{"compound": "trigonal CaTaPO6", "space_group": "P312, #149", "method": "ML-r2SCAN meta-GGA", "shear elastic modulus [GPa]": 62}
{"compound": "monoclinic NiGa15Ti8Sb8", "space_group": "C2, #5", "method": "ML-r2SCAN+rVV10", "shear elastic modulus [GPa]": 64}
{"compound": "NdZn9As7Se", "space_group": "Pnma", "method": "ML-r2SCAN+rVV10", "shear elastic modulus [GPa]": 39.0}
{"compound": "rhombohedral RbVF6", "space_group": "R-3, #148", "method": "ML-r2SCAN meta-GGA", "shear elastic modulus [GPa]": 7.9}
{"compound": "trigonal RbCd6In2Cu3S12", "space_group": "P3m1, #156", "method": "ML-r2SCAN+rVV10", "shear elastic modulus [GPa]": 17.8}
{"compound": "tetragonal LaOsIn5", "space_group": "P4/mmm, #123", "method": "ML-r2SCAN meta-GGA", "shear elastic modulus [GPa]": 42.8}
{"compound": "Hf2ZrAlC2", "space_group": "Pca21", "method": "ML-r2SCAN meta-GGA", "shear elastic modulus [GPa]": 121}
{"compound": "tetragonal Y2CoLa8", "space_group": "P4/mmm, #123", "method": "ML-r2SCAN meta-GGA", "shear elastic modulus [GPa]": 16.6}
{"compound": "Th3NpZnSe3", "space_group": "Pmmm", "method": "ML-r2SCAN+rVV10", "shear elastic modulus [GPa]": 39.1}
{"compound": "trigonal TiCoPtZn", "space_group": "P-3, #147", "method": "ML-r2SCAN meta-GGA", "shear elastic modulus [GPa]": 68}
{"compound": "monoclinic CeAgF5", "space_group": "P2/c, #13", "method": "ML-r2SCAN meta-GGA", "shear elastic modulus [GPa]": 18.6}
{"compound": "triclinic Sr10La3V10CoO36", "space_group": "P1, #1", "method": "ML-r2SCAN+U", "shear elastic modulus [GPa]": 93}